# Values estimated by a neural network for real and hypothetical materials (not calculations)

formula & space group & method & α at 589 nm (direct transitions only) [per μm] \\
\hline
silicon(IV) fluoride (SiF₄) & I4₁/amd & ML-r²SCAN shifted to the HSE06 gap & 0.0 \\
PbSiOsO₆ & P312 & ML-r²SCAN shifted to the HSE06 gap & 24.3 \\
Rb₄Cd₄TeIrO₁₂ & C2/m & ML-r²SCAN shifted to the HSE06 gap & 4.3 \\
ordered Sr₀.₂Ca₀.₈Te & C2/m & ML-r²SCAN shifted to the HSE06 gap & 0.0 \\
Cs₂LiPdF₆ & I4/mmm & ML-r²SCAN shifted to the HSE06 gap & 0.0 \\
Li4Cl3Br & Pmn21 & ML-r²SCAN shifted to the HSE06 gap+SOC & 0.0 \\
TiSi₅N₈ & P6₃/mcm & ML-r²SCAN shifted to the HSE06 gap & 0.0 \\
AlGeTe₃ & I-42m & ML-r²SCAN shifted to the HSE06 gap & 18.4 \\